Every entry in this file is a machine-learned estimate of what the listed functional would return, not a calculated or measured result. Some random noise has been added.

Applied to substitutional Pd on the Sn site next to a N interstitial defect in α-SnO, ML-estimated HSE06 gives the E$_{b}$ (neutral pair from neutral constituents, positive means attraction) as 0.58 eV.
The ML-estimated HSE06 binding energy (positive if they attract) (between neutral defects) for Ag at an interstitial site complexed with vanadium at an interstitial site in alpha-quartz O2Si (P3221, No. 154) is about 0.2 eV.
For C on B's site next to interstitial Pt in cubic BAs (F-43m), the binding energy (positive if they attract) (between neutral defects) at the ML-estimated HSE06 level of theory is 0.8 eV.
Here the pairing energy (neutral defects, positive means attraction) for the B_i–V_O complex in HfZrO4 (Pc, an ordered alloy) is given by ML-estimated HSE06 as about 0.9 eV.
The ML-estimated HSE06 result for the binding energy Eb for neutral defects (positive if bound) of the Vac_O-P_O complex in cubic Sc₂O₃ (Ia3̄) is 3.71 eV.
For the binding energy Eb for neutral pair from neutral constituents (positive = bound) of the complex formed by Pt in an interstitial position and Nb replacing W (Pt_i–Nb_W) in 2H-WSe2, ML-estimated HSE06 yields 1.3 eV.
[ML-estimated HSE06] The E_bind for neutral pair from neutral constituents (> 0 is attractive) for the C–Ta complex (C_i–Ta_i) in zircon (ZrSiO4) is 4.81 eV.
The binding energy (positive if they attract) (between neutral defects) for the vacancy–Al complex (v_{S}–Al_{Zn}) in zinc-blende ZnS, according to ML-estimated HSE06, is 1.3 eV.
Our ML-estimated HSE06 estimate of the binding energy (positive if they attract) (between neutral defects) for a defect pair of a substitutional H impurity at the N site and an interstitial Ag atom (H(N)–Agᵢ) in wurtzite AlN is 4.31 eV.
Question: For the Ag–Na complex (Ag(i)–Na(i)) in zinc telluride (ZnTe), what is the complex binding energy (neutral defects, energy released on pairing) in ML-estimated HSE06? Answer: 1.3 eV.
ML-estimated HSE06 E_bind (isolated defects minus complex) for neutral defects for a defect pair of chlorine substituting for oxygen and an interstitial zirconium atom in ceria (CeO2): 0.09 eV.
ML-estimated HSE06 | interstitial Al next to interstitial Ru in Cu2O (Pn-3m) | association energy for neutral pair from neutral constituents (positive means attraction) | 2.41 eV
